Estimates for ideal, clean interfaces

estimated r2SCAN+rVV10 predicts that the Sb2TeSe2(0001)/Cr2O3(0001) interface has an ideal work of separation of 0.5 J/m².
estimated r2SCAN+rVV10 gives the CaMg2N2(0001)/BP(111)B interface an ideal work of separation of 2.7 J/m².
estimated r2SCAN+rVV10 predicts that the CdTe(110)/LiO(10-12) interface has an ideal work of separation of 0.8 J/m².
estimated r2SCAN+rVV10 predicts that the BaNb4O6(001)/Au(111) interface has an ideal work of separation of 1.3 J/m².
estimated r2SCAN+rVV10 predicts that the Al(111)/LaPb3(111) interface has an ideal work of separation of 1.3 J/m².
estimated r2SCAN+rVV10 predicts that the CoPt(101)/PtIn2(110) interface has an ideal work of separation of 2.7 J/m².
estimated r2SCAN+rVV10 gives the YP(100)/YAg(100) interface an ideal work of separation of 1.8 J/m².
estimated r2SCAN+rVV10 gives the Nb3Te4(10-10)/NbGa3(001) interface an ideal work of separation of 1.5 J/m².
estimated r2SCAN+rVV10 predicts that RuAl(110) on top of rutile-structured GeO2(110) (remark: this method failed a lab check: a work of adhesion's change between two substrates) has an ideal work of separation of 1.6 J/m².
estimated r2SCAN+rVV10 predicts that the CsPbF3(110)/rhombohedral Ga2O3(01-12) interface has an ideal work of separation of 0.9 J/m².
estimated r2SCAN+rVV10 gives the Nb3Au(100)/NbSb2(20-1) interface an ideal work of separation of 2.8 J/m².
estimated r2SCAN+rVV10 predicts that the Nb3Si2(100)/Sr4As2O(001) interface (remark: this method failed a lab check: work of separation) has an ideal work of separation of 1.8 J/m².
estimated r2SCAN+rVV10 predicts that the Zr5Al3C(10-10)/NdOBr(001) interface (remark: this method failed a lab check: work of separation) has an ideal work of separation of 0.4 J/m².
estimated r2SCAN+rVV10 predicts that the FeSn(0001)/Ti2C(111) interface has an ideal work of separation of 4.2 J/m².
estimated r2SCAN+rVV10 predicts that the FeCo(110)/Zr2Si(101) interface has an ideal work of separation of 3.5 J/m².
estimated r2SCAN+rVV10 gives the NbP(001)/TiS3(10-1) interface (remark: this method failed a lab check: work of separation) an ideal work of separation of 3.8 J/m².